A fitted model's guesses for possibly hypothetical materials (not simulated directly):

With ML-r²SCAN with HSE06 band edges, we obtain for 3C-SiC(100) with a Ru overlayer (remark: this method failed a lab check) an E_c − E_F at the interface of 0.66 eV.